Rough figures, taken from calculations and perturbed at random

Q: What does approximate HSE06 give for the complex formed by a S-for-O substitution and a W-for-Hf substitution in monoclinic hafnium oxide (remark: a level of S_O–W_Hf may be missing)?
A: The (0/-) acceptor level above the valence band is 4.79 eV.